* BaV4O11 in Cmc21: ML-r²SCANh (remark: without LO-TO splitting) top optical phonon 1065 cm-1